These calculated values have been blurred a little, so none is exact

approximate HSE06 gives La on Hf's site next to Sc on Hf's site in monoclinic HfO2 (remark: the host may rearrange around La_Hf–Sc_Hf(0)) a binding energy for La_Hf(0) + Sc_Hf(0) → La_Hf–Sc_Hf(0) of 1.61 eV. approximate HSE06 gives B on C's site next to B on Si's site in 4H-SiC [P63mc] (remark: at or just beyond a band edge in HSE06) a +1/0 level below the conduction band minimum of 3.18 eV.